Estimates for ideal, clean interfaces

- Pm-3m TaIr3(100) on Pm-3m RbGeI3(100): surrogate r2SCAN+rVV10 (remark: this method failed a lab check: work of separation) work of separation 1.72 J m-2
- P4/mmm TiAl(001) on Fm-3m Ir2P(111): surrogate r2SCAN+rVV10 work of separation 5.13 J m-2